ML-r2SCAN meta-GGA predicts that CsF (#225) has a reflectance below the gap of 0.040.

ML-HSE06 hybrid DFT gives SmBiO3 (Cm) a reflectance below the gap of 0.11.